Rough figures, taken from calculations and perturbed at random.

The approximate r2SCAN (VASP, relaxed) number for the energy change on segregation from the bulk of As for Ge in the film (site 1, with 1 Ti and 4 Ge as neighbours) at a contact of amorphous Ti0.33(Si,Ge)0.67 on Si0.5Ge0.5, sample 2 is about -1.21 eV.
The approximate HSE06 with spin–orbit coupling prediction for the energy change on segregation from the bulk of C for Ge in plane 3 (site 5, with 2 Ge and 2 Si as neighbours) at a contact of amorphous Ti0.50(Si,Ge)0.50 on Si0.5Ge0.5, wide sample 9 is about -0.29 eV.
Next is In for Si in plane 2 (site 1, with 1 Ge and 3 Si as neighbours) at a contact of amorphous Ti0.33(Si,Ge)0.67 on Si0.5Ge0.5, sample 4, where approximate HSE06 with spin–orbit coupling puts the energy change on segregation from the bulk at about -1.32 eV.
The approximate r2SCAN (Ansatz, unrelaxed) energy change on segregation from the bulk for In for Ge in plane 2 (site 3, with 2 Ge and 2 Si as neighbours) at a contact of amorphous Ti0.50(Si,Ge)0.50 on Si0.5Ge0.5, sample 1 is about -0.77 eV.
Density functional theory with approximate r2SCAN (VASP, relaxed) puts the energy change on segregation from the bulk for the Si/amorphous Ti0.33Si0.67 interface (sample 3) with S in place of Si at site 2 of layer 1 (neighboring atoms: 1 Ti and 4 Si) at -1.72 eV.
The approximate HSE06 with spin–orbit coupling value of the energy change on segregation from the bulk for silicon contacted by amorphous Ni0.50Si0.50 (sample 4) with Al in place of Si at site 3 of plane 2 (4 neighboring Si atoms) is -0.3 eV.
Within approximate HSE06 with spin–orbit coupling, the energy change on segregation from the bulk for Ga for Ge in plane 3 (site 4, with 2 Ge and 2 Si as neighbours) at a contact of amorphous Ti0.50(Si,Ge)0.50 on Si0.5Ge0.5, sample 1 comes to about -0.36 eV.
The predicted energy change on segregation from the bulk for silicon contacted by amorphous Ti0.50Si0.50 (sample 17) with Ga in place of Si at site 1 of plane 3 (4 neighboring Si atoms), using approximate HSE06 with spin–orbit coupling, is about -0.56 eV.
